At the ML-r2SCAN shifted to the HSE06 gap level, Ca₃Te₄O₁₁ (space group No. 61) shows a real refractive index (589 nm) of 1.99. At the ML-r2SCAN shifted to the HSE06 gap level, K₂NaTiOF₅ (space group No. 107) shows a real refractive index (589 nm) of 1.54.